Properties predicted by machine learning (not calculations):

Ag₃InSe₄Ti (P-43m, #215) by ML-r2SCAN+rVV10 (remark: without LO-TO splitting) => maximum zone-center phonon frequency (no LO-TO splitting) 307 cm⁻¹
FeGaMgO₄ (Imma, #74) by ML-r2SCAN (remark: without LO-TO splitting) => maximum zone-center phonon frequency (no LO-TO splitting) 690 cm⁻¹
Na2PdF6 (P321) by ML-r2SCAN (remark: without LO-TO splitting) => maximum zone-center phonon frequency (no LO-TO splitting) 596 cm⁻¹
AsIn₃Te₃ (P2₁/m, #11) by ML-r2SCAN+rVV10 (remark: without LO-TO splitting) => maximum zone-center phonon frequency (no LO-TO splitting) 207 cm⁻¹
Cl₄ErNa (P2/c, #13) by ML-r2SCAN+rVV10 (remark: without LO-TO splitting) => maximum zone-center phonon frequency (no LO-TO splitting) 300 cm⁻¹
Mg3Sn2O7 (P63/m) by ML-PBE0 (remark: without LO-TO splitting) => maximum zone-center phonon frequency (no LO-TO splitting) 777 cm⁻¹
AgIn2AsS2 (I-4m2) by ML-r2SCAN+rVV10 (remark: without LO-TO splitting) => maximum zone-center phonon frequency (no LO-TO splitting) 301 cm⁻¹
O₄Pt₂Sr (I4₁/a, #88) by ML-r2SCAN (remark: without LO-TO splitting) => maximum zone-center phonon frequency (no LO-TO splitting) 644 cm⁻¹